These calculated values have been blurred a little, so none is exact

monoclinic HfO2 (P21/c), La on Hf's site next to Nb on Hf's site by approximate HSE06 (remark: the host may rearrange around La_Hf(+2)) → complex binding energy (positive means attraction) for Fermi level at the host's own trapped hole's level -0.22 eV
β-Ga2O3 (C2/m), (Mg_Ga–Zn_Ga) defect complex by approximate HSE06 → complex binding energy (positive means attraction) for (Mg_Ga–Zn_Ga)^{1-} formed from Mg_Ga^{1-} + Zn_Ga^{0} -0.03 eV
InP, (S_P–Va_In) defect complex by approximate HSE06 (remark: S_P–v_In(+1) can rearrange into a lower defect; S_P–v_In can rearrange into a lower defect) → (1+/0) defect level above the top of the valence band 0.11 eV
4H-SiC (P63mc), (Al_Si–C_i) defect complex by approximate HSE06 → (1−/2−) defect level above the top of the valence band 2.66 eV
GaN, (O_N–Va_N) defect complex by approximate HSE06 → (2+/1+) defect level above the top of the valence band 2.41 eV
hexagonal BN (P63/mmc), Sn diffusing interstitially, +2 charge state by approximate HSE06 → energy barrier for migration within the (0 0 1) plane 0.88 eV
ordered Hf0.5Zr0.5O2 (Pc), (Mg_Hf–W_Hf) defect complex, ordered arrangement of the alloy atoms by approximate HSE06 → (1−/2−) defect level above the top of the valence band 3.19 eV
theta-Al2O3 (C2/m), (Hf_Al–Va_O) defect complex by approximate HSE06 → (0/1−) defect level above the top of the valence band 5.85 eV
β-Si3N4, (O_N–O_N) defect complex by approximate HSE06 → complex binding energy (positive means attraction) for Fermi level in the middle of the gap -0.69 eV
α-quartz GeO2 (P3121), vacancy-mediated Cl diffusion on the O sublattice, +1 charge state by approximate r²SCAN → E_m along [0 0 1] 3.77 eV
bixbyite In2O3 (Ia-3), Mg on In's site next to Zr on In's site by approximate HSE06 → complex binding energy (positive means attraction) for neutral pair from neutral constituents 2.31 eV